Estimates, from a fitted model

Columns: ML-estimated φ [eV]; ML-estimated thermal conductivity [W/mK]; ML-estimated enthalpy of formation from the elements [eV/atom]
N15Si4: 5.48, 26, -0.02
GeP2S6: 5.30, 2.8, -0.33
GeGaSe: 4.88, 11, -0.57
Sn0.85In0.15: 4.21, 36, -0.03